Values estimated by a neural network (not calculations)

We ran ML-r2SCAN+rVV10 with HSE06 band edges on a NiTe2 contact to 1L SnSe2 (remark: this method failed a lab check) and found that its electron barrier is 0.16 eV.
When melt-quenched amorphous Hf–W–O (23.1 at.% Hf, 7.7 at.% W and 69.2 at.% O) is calculated with ML-r2SCAN with HSE06's shift (remark: a learned potential made the glass; this method failed a lab check), the predicted Tauc gap is 4.15 eV.